Estimates, from a fitted model

Each compound, then its ML-estimated bulk modulus [GPa]
Cs1.92Rb0.08O, 18.2
CuInNO5, 65
FSe, 11.2
Ni2Mo3C0.42N0.58, 341
CaN, 65
RbEuFe4Sb4, 41.5
NiSn8, 57
RbSbCr2O8, 26.1
orthorhombic Ba1.5Yb0.5ZnBi2 (Ibam), 35.5
GaH3 (gallane), 8.8
cubic Mo3As (Pm-3n), 238
As2Mo2O3, 88
Mg2Pd2O7, 156
Mn3Na2Se4, 32.9
NbLaSr2O6, 125
EuFe4N12, 94
GeTe0.94Se0.06, 36.3
Ta2BaAs2O11, 61
WTa6Br2O17, 131
VKRb2O4, 32.8
AuGa3, 81
Ga0.96Al0.04, 61
Mn4Ta2S9, 55
Ba3Y2B4O12, 89